Predictions of a model fitted to DFT.

Ac$_{2}$SnO (actinium tin oxide) in Cmcm, #63 by ML-r²SCAN+rVV10 -> compression modulus 60 GPa
monolayer ZrSe$_{2}$ contacted by HfSiS by ML-r²SCAN+rVV10 -> unrelaxed interfacial cleavage energy 0.3 J/m2
Hf$_{3}$Si$_{2}$ (hafnium silicide) in P4/mmm, #123 by ML-r²SCAN -> ΔH$_{f}$ -0.8 eV per atom
Ag$_{3}$AsS$_{4}$(010)/MoSe$_{2}$(0001) interface by ML-r²SCAN+rVV10 (remark: this method failed a lab check) -> work of separation 0.3 J/m2
InTe(111)/BaHfN$_{2}$(001) interface by ML-r²SCAN+rVV10 with HSE06 band edges (remark: this method failed a lab check) -> n-type Schottky barrier 1.3 eV
amorphous Ti53Si47 oxynitride with 27% N by an ML model of a learned potential -> volumetric mass density 3.4 g/cm3
AgMg$_{2}$GaS$_{4}$ (silver magnesium gallium sulfide) in Pmn2$_{1}$, #31, neutral silver monovacancy, Ag-rich by ML-r²SCAN+rVV10 -> formation energy 1.7 eV
CaTi4N6 in Cmcm by ML-r²SCAN -> shear elastic modulus 140 GPa